Estimated by a model fitted to DFT

At the ML-r²SCAN+rVV10 level, Fm-3m Na2Te(111) on Pnnm CaBr2(010) shows a work of separation of 0.2 J/m².